| Formula | Space group | System | Theory | Remark | Result |
|---|---|---|---|---|---|
| Sr₂CaO₃ | Immm | (1 0 0) facet | ML-DFT-r2SCAN | - | ionization potential 3.80 eV |
| Ba₂OsO₆ | P4₂/mnm | - | ML-DFT-r2SCAN | - | bulk modulus K 77 GPa |
| LaCuGa₂Rh | I4̄m2 | - | ML-DFT-r2SCAN | - | intraband plasma frequency 4.68 eV |
| C₂₆H₂₀B₂Br₂N₄O₄ | P1̄ | - | ML-DFT-r2SCAN | - | bulk modulus K 11.8 GPa |
| B(011̄2) covered by ZnTe(110) | - | - | ML-r2SCAN+rVV10 with HSE06 band edges | - | VBO (ZnTe − B) -0.42 eV |
| Li₂HgO₂ | P4₃2₁2 | - | ML-DFT-r2SCAN | - | κ_L (avg., isotopically pure, 300 K, r2SCAN-BTE) 4.4 W/m-K |
| tetragonal GeO₂(100) covered by KF(100) | - | - | ML-r2SCAN+rVV10 with HSE06 band edges | - | VBO (KF − GeO₂) 1.45 eV |
| Y₃FeSe | P2₁/m | (0 0 1) facet | ML-DFT-r2SCAN | - | work function Φ 2.99 eV |
| LaSc3Ni2Pt3Au3 | Pnma | - | ML-DFT-r2SCAN | - | E_f -0.89 eV per atom |
| BaSnO₃/PbTiO₃ heterostructure on a (001) LSAT substrate | - | - | an ML model of a dielectric-dependent hybrid+SOC | this method failed a lab check | VBO (BaSnO₃ − PbTiO₃) -1.81 eV |
| Hf₂Tl₂N | P3̄m1 | (202̄1) facet | ML-r2SCAN+rVV10 | - | work function Φ 3.98 eV |
| Nb₀.₆₆Pb₀.₃₄O₁.₉₉ glass | - | - | ML-r2SCAN+rVV10 | a learned potential made the glass | material density 5.72 g/cm³ |
| TiMo | Imma | - | ML-DFT-r2SCAN | - | predicted band gap 0.00 eV |
| CoSi₂(111)/monolayer α-In₂Se₃ (octahedral In down) | - | - | ML-r2SCAN+rVV10 | - | unrelaxed work of separation W_sep 1.21 J m-2 |
| Nd₃Sc₃N₇ | P6̄m2 | - | ML-DFT-r2SCAN | 4f levels left out | predicted band gap 0.00 eV |
| LaZr₂Ni₁₂Ru₂Au₈ | Amm2 | - | ML-DFT-r2SCAN | - | bulk resistivity at room temperature 39.8 μΩ-cm |